monolayer ZrNCl on MoSi2(110)
functional: ML-r2SCAN+rVV10 with HSE06 band edges
remark: this method failed a lab check
φBn: 0.11 eV

Co8PdS8 (cobalt palladium sulfide) (Pmna, #53)
functional: ML-r²SCAN
E_form: -0.43 eV/atom

Mg2TaN3 (magnesium tantalum nitride) (Cc, #9), (0 1 0)-oriented surface
functional: ML-r²SCAN
surface energy σ: 1.76 J/m^2

CsOs16Si14As2 (I4/mmm, #139)
functional: ML-r²SCAN
predicted band-gap energy: 0.00 eV

amorphous Zr36Ta34Si20B10 oxide
functional: ML-r2SCAN+rVV10
remark: a learned potential made the glass
mass density (ρ): 5.39 g/cm3

Ca(OH)Br (P63mc, #186), (10-10)-oriented surface, from the bulk band edges
functional: ML-HSE06
ionization potential: 7.79 eV

Yb2AlCu11As4 (ytterbium aluminum copper arsenide) (Cm, #8)
functional: ML-HSE06
predicted band-gap energy: 0.00 eV

USiSe (I4/mmm, #139)
functional: ML-r²SCAN
predicted band-gap energy: 0.00 eV

a-Zn-Ga-O (cation ratio Zn:Ga = 77:23)
functional: ML-r²SCAN
remark: a learned potential made the glass
static dielectric constant: 12.1

BaLaV2O6 (barium lanthanum vanadium oxide) (P2, #3)
functional: ML-r2SCAN+U and HSE06
static k value: 35.4

amorphous SiO2/HfO2 with an oxide layer of 75% Ge and 25% Al
functional: ML-r²SCAN
remark: a learned potential made the glass; this method failed a lab check; the HfO2 is largely crystalline
ΔVT: 0.022 V

La6Hf3Ge4S10 (Cm, #8)
functional: ML-r2SCAN+rVV10
incompressibility: 86 GPa

Mn5Ge4O18 (C2/m, #12), 300 K
functional: ML-r²SCAN
monoisotopic lattice thermal conductivity: 29.9 W/mK

K4SnS4 (potassium tin sulfide) (P-421c, #114)
functional: ML-r2SCAN+rVV10
predicted band-gap energy: 2.90 eV

interface between Ru2B3 and AlGaN2(0001)
functional: ML-r²SCAN
specific interface energy γi: 1.50 J/m^2

AlAsSe4 (Cmmm, #65)
functional: ML-TASK
predicted band-gap energy: 0.00 eV

SrIn4Sb2S12 (I4/m, #87)
functional: ML-r2SCAN+U
remark: without LO-TO splitting
ω_max(Γ): 354 cm-1

intermetallic Sc2NiIr (P21/m, #11)
functional: ML-PBEsol
resistivity ρ at 300 K: 19.9 μΩ-cm

amorphous tantalum silicon aluminum strontium oxide (Ta0.46Si0.41Al0.09Sr0.04O2.145)
functional: ML-r²SCAN
remark: a learned potential made the glass
predicted band gap (tail states included): 3.85 eV

Cs3AuS2 (cesium gold sulfide) (R-3c, #167)
functional: ML-HSE06
predicted band-gap energy: 3.13 eV

intermetallic Li3Mg4Al3 (P63/mmc, #194)
functional: ML-r2SCAN, quasi-harmonic to first order
mean linear thermal expansion coefficient at room temperature from r2SCAN: 22.1 ×10⁻⁶ K⁻¹

ScRhF6 (scandium rhodium fluoride) (P-1, #2), neutral Sc vacancy (VSc), Sc-rich limit
functional: ML-r²SCAN
defect formation enthalpy ΔHf: 13.45 eV

Rh16Pt7Ge (rhodium platinum germanide) (Cm, #8)
functional: ML-r²SCAN
E_form: -0.05 eV/atom

a-LaAlSiON (16.9 at.% La, 15.2 at.% Al, 11.3 at.% Si, 28.3 at.% O and 28.3 at.% N)
functional: ML-r2SCAN with HSE06's shift
remark: a learned potential made the glass; this method failed a lab check
predicted E_Tauc: 3.85 eV

intermetallic La3Lu5Pd4 (P4/mmm, #123)
functional: ML-r²SCAN
shear modulus: 24.4 GPa

intermetallic Ti4V7MoAl4 (P-43m, #215)
functional: ML-r²SCAN
plasma energy: 1.91 eV

MgCr3Co2C3 (magnesium chromium cobalt carbide) (P-6, #174), (11-20)-oriented surface
functional: ML-r²SCAN
surface energy σ: 2.05 J/m^2

a-HfAlON (29.8 at.% Hf, 6.1 at.% Al, 55.2 at.% O and 9 at.% N)
functional: ML-r2SCAN with HSE06's shift
remark: a learned potential made the glass; this method failed a lab check
predicted E_Tauc: 4.26 eV

rutile-type IrO2(100) on a cubic TiN(100) substrate
functional: ML-r2SCAN+rVV10
remark: this method failed a lab check
work per unit area to separate the interface into two free surfaces: 3.17 J/m^2

intermetallic SrCuIn3 (I4mm, #107), (1 1 0)-oriented surface
functional: ML-RPBE
Ead of H using RPBE: -0.06 eV

intermetallic Pt2AuAl (P4/mbm, #127), Au_Pt–Pt_Au double antisite, charge: 0
functional: ML-r²SCAN
energy cost of swapping two nearby atoms: 0.43 eV

BaTi on a-ZrO2, with 2 O/nm² at the interface
functional: ML-r²SCAN
remark: a learned potential made the glass
rigid work of separation: 3.35 J/m^2